Predictions of a model fitted to DFT for materials that may not exist (not first-principles results)

With ML-r²SCAN, we obtain for Hf$_{2}$Au/6H-SiC (000-1) an interface energy of 1.38 J/m².
With ML-r²SCAN, we obtain for RhPb/6H-SiC (0001) an interface energy of 0.89 J/m².
With ML-r²SCAN, we obtain for HfH$_{2}$/Si (110), with interfacial Pt an interface energy of 0.27 J/m².
With ML-r²SCAN, we obtain for VAu$_{2}$/diamond (111) an interface energy of 3.30 J/m².
Calculations on TaCr2 on InGaAs2(110) with ML-r²SCAN yield an interface energy of 1.00 J/m².
Calculations on VN/AlGaAs$_{2}$ (110) with ML-r²SCAN yield an interface energy of 0.92 J/m².
With ML-r²SCAN, we obtain for Sc$_{3}$CoC$_{4}$/Ge (111) an interface energy of 0.14 J/m².
With ML-r²SCAN, we obtain for Mg$_{2}$La/CdTe (110) an interface energy of -1.29 J/m².
Calculations on LaSi/4H-SiC (0001) with ML-r²SCAN yield an interface energy of 1.82 J/m².
Calculations on TiN on Si(001), with segregated La with ML-r²SCAN yield an interface energy of 1.39 J/m².
With ML-r²SCAN, we obtain for MgAg/CdSe (000-1) an interface energy of -0.40 J/m².
Calculations on Pd$_{5}$B$_{2}$/Si (111), with interfacial Sn with ML-r²SCAN yield an interface energy of 0.07 J/m².
With ML-r²SCAN, we obtain for IrO2 on Si(110), with segregated Er an interface energy of -5.36 J/m².
With ML-r²SCAN, we obtain for ZrW$_{2}$/BP (001) an interface energy of 0.91 J/m².
With ML-r²SCAN, we obtain for NiSi2 on AlGaN2(0001) an interface energy of 1.16 J/m².
Calculations on CoAl on BP(110) with ML-r²SCAN yield an interface energy of 2.10 J/m².
Calculations on NbAu$_{2}$/SiGe (110) with ML-r²SCAN yield an interface energy of 0.97 J/m².
Calculations on Zr$_{2}$Ga/Ge (111) with ML-r²SCAN yield an interface energy of -0.25 J/m².
With ML-r²SCAN, we obtain for Mg$_{2}$Y/4H-SiC (000-1) an interface energy of 0.98 J/m².
With ML-r²SCAN, we obtain for TaGe$_{2}$/Ge (111) an interface energy of 1.32 J/m².
With ML-r²SCAN, we obtain for YRh$_{2}$/AlGaAs$_{2}$ (001) an interface energy of 0.13 J/m².
With ML-r²SCAN, we obtain for RhBi$_{2}$/ZnO (000-1) an interface energy of 1.14 J/m².
With ML-r²SCAN, we obtain for Pt$_{3}$Pb/AlAs (001) an interface energy of -0.73 J/m².
With ML-r²SCAN, we obtain for PdZn/GaAs (100) an interface energy of 1.03 J/m².